None of the values below was calculated or measured; each is a machine-learned estimate of what the named method would yield. Some random noise has been added.

Density functional theory with surrogate DFT (r2SCAN) puts the dopant segregation energy (best interface site relative to the semiconductor interior, negative if the interface is preferred) for an interface between Au₃Zn (relaxed from COD 1510522) and Si(111) containing an interstitial Mo atom (remark: an idealized interface) at -1.02 eV.
System: the Mo_i defect in the interfacial region of Cu/Si(111) (remark: an idealized interface); functional: surrogate DFT (r2SCAN); segregation energy (dopant energy at the best interface site minus that inside the semiconductor): -1.06 eV.
For the interface segregation energy (lowest-energy interface site minus semiconductor bulk site) for an extra Cl atom between lattice sites at the SiGe(110) face beneath a layer of ErS (remark: an idealized interface), the surrogate DFT (r2SCAN) value is -4.73 eV.
The entry for a substitutional B atom at an interface site in the NiAs/SiGe(100) stack (remark: an idealized interface) records the surrogate DFT (r2SCAN) best-site segregation energy (interface minus semiconductor interior) as -0.37 eV.
Surrogate DFT (r2SCAN) predicts the minimum segregation energy (interface minus semiconductor interior, at the most favourable site) for the Al-on-Si substitution where Pt₃Si meets SiGe(110) (remark: an idealized interface) to be -0.9 eV.
Surrogate DFT (r2SCAN) interface segregation energy (lowest-energy interface site minus semiconductor bulk site) for interstitial Na at the LaSe/SiGe(100) interface (remark: an idealized interface): -1.8 eV.
